Predictions of a model fitted to DFT for possibly hypothetical materials (not calculations).

| Compound | Symmetry | Case | Method | Remark | Result |
|---|---|---|---|---|---|
| Mg₂Rh₁₂P₇ | P6̄ | - | ML-r2SCAN meta-GGA | - | formation enthalpy -0.80 eV atom⁻¹ |
| BiB₂SbIr₂S₄ | P3 | absolute temperature 300 K | ML-r2SCAN+rVV10 | - | κ_lat without phonon-isotope scattering 12.3 W/(m·K) |
| Pnnm In4Se3(100) on I4/mmm Sm2O2Se(102) | - | - | ML-r2SCAN+rVV10 | this method failed a lab check | work of separation per unit area 0.78 J m⁻² |
| Hf₄GeC₂S(112̄2) | P6̄m2 | - | ML-r2SCAN meta-GGA | - | electron work function 3.52 eV |
| Ba2UO2(PO4)2 | Pm | - | ML-r2SCAN meta-GGA | - | optical dielectric constant calculated with r2SCAN 3.03 |
| Zn₀.₁₈₇₅Mg₀.₈₁₂₅Se₀.₉₃₇₅Te₀.₀₆₂₅/zinc sulfide heterostructure, (001) orientation, at the in-plane lattice constant of Si₀.₅₉Ge₀.₄₁ | - | - | ML-HSE06 + spin-orbit coupling | this method failed a lab check | VBO (Zn₀.₁₈₇₅Mg₀.₈₁₂₅Se₀.₉₃₇₅Te₀.₀₆₂₅ − ZnS) 0.27 eV |
| Nb₂O₅–SiO₂ glass (41.8 mol% Nb₂O₅, 58.2 mol% SiO₂) | - | - | ML-r2SCAN+rVV10 | a learned potential made the glass | Young's modulus E 59 GPa |
| W₂OS₃ | P6₃/mmc | - | ML-r2SCAN+D4 | - | formation enthalpy -1.16 eV atom⁻¹ |
| SnB4CP4 | Cm | (11-2) surface | ML-r2SCAN+rVV10 | - | surface energy 1.91 J m⁻² |
| F-43m ScPtSb(100) on Cm InGa3N4(010) [wurtzite (11-20)] | - | - | ML-r2SCAN+rVV10 with HSE06 band edges | - | VBO (ScPtSb − InGa₃N₄) 2.01 eV |
| LaB3O6 | P42/n | F on O's site | ML-HSE06 hybrid DFT | further charges may be stable | (0/1+) thermodynamic transition level above the valence band edge 5.33 eV |
| sodium chloride (100) deposited on rhombohedral germanium telluride (112̄0) | - | - | ML-r2SCAN+rVV10 with HSE06 band edges | - | VBO (NaCl − GeTe) -2.99 eV |